{"formula": "Al3Te5 (aluminum telluride)", "sg": "P-1", "case": "(11-1) surface", "xc": "ML-DFT-r2SCAN", "γ_surf [J m-2]": 0.17}
{"formula": "hexagonal carbon(0001) contact on tetragonal CZTSe(100)", "xc": "ML-r2SCAN+rVV10 with HSE06 band edges", "remark": "this method failed a lab check", "Schottky barrier to the conduction band [eV]": -0.02}
{"formula": "intermetallic La2Au3Ga", "sg": "Imm2", "xc": "ML-DFT-r2SCAN", "formation energy per atom [eV/atom]": -0.86}
{"formula": "Ca3RhSn", "sg": "Pnma", "case": "(301) surface", "xc": "ML-DFT-r2SCAN", "γ_surf [J m-2]": 0.74}
{"formula": "Ti3Pt5/β-Ga2O3(001) contact", "xc": "ML-r2SCAN with HSE06 band edges", "remark": "this method failed a lab check", "Schottky barrier to the conduction band [eV]": 0.14}
{"formula": "HfCrAl", "sg": "P63/mmc", "case": "(11-24) surface", "xc": "ML-DFT-PBEsol", "WF [eV]": 4.04}
{"formula": "cubic scandium fluoride (100) on top of hexagonal titanium(0001)", "xc": "ML-r2SCAN+rVV10", "remark": "this method failed a lab check", "work of separation [J m-2]": 1.95}
{"formula": "amorphous niobium bismuth oxide (Bi/(Nb+Bi) = 0.41)", "xc": "ML-DFT-r2SCAN", "remark": "a learned potential made the glass", "static k value": 28.2}